Values estimated by a neural network for real and hypothetical materials (not simulated directly).

cubic RuAl(111)/δ-ZnCl2(110) stack by ML-r²SCAN+rVV10 -> shortest distance across 2.30 Å